Values estimated by a neural network for materials that may not exist (not calculations)

We ran ML-DFT-r2SCAN on Fr3HgZn2F9 (P-3m1) and found that its predicted least direct gap with spin-orbit coupling is 2.75 eV.

When K2RbCe2TlF12 (F222) is calculated with ML-DFT-HSE06, the predicted least direct gap with spin-orbit coupling is 3.37 eV.

When Mo4I2O15 (P1) is calculated with ML-DFT-HSE06, the predicted least direct gap with spin-orbit coupling is 2.84 eV.

We ran ML-DFT-HSE06 on AgThRb3O4 (C2/c, no. 15) and found that its predicted least direct gap with spin-orbit coupling is 3.51 eV.

We ran ML-DFT-r2SCAN on ZrNa2TeO6 (Fm-3m, no. 225) and found that its predicted least direct gap with spin-orbit coupling is 3.71 eV.

We ran ML-DFT-HSE06 on RbKCs2I4 (P2/m) and found that its predicted least direct gap with spin-orbit coupling is 4.59 eV.

We ran ML-DFT-HSE06 on Sr2Na2SbAs (P-6m2, no. 187) and found that its predicted least direct gap with spin-orbit coupling is 1.22 eV.

When Ga2Al4GeO10 (Ama2, no. 40) is calculated with ML-DFT-r2SCAN, the predicted least direct gap with spin-orbit coupling is 4.24 eV.

We ran ML-DFT-HSE06 on InPtZrLi (F-43m, no. 216) and found that its predicted least direct gap with spin-orbit coupling is 2.14 eV.

When ZnBrCl (R3m, no. 160) is calculated with ML-DFT-HSE06, the predicted least direct gap with spin-orbit coupling is 4.59 eV.

When TeS5 (C2, no. 5) is calculated with ML-r2SCAN+rVV10, the predicted least direct gap with spin-orbit coupling is 1.75 eV.

We ran ML-DFT-r2SCAN on PaErO4 (C2/c, no. 15) (remark: 4f levels left out) and found that its predicted least direct gap with spin-orbit coupling is 3.36 eV.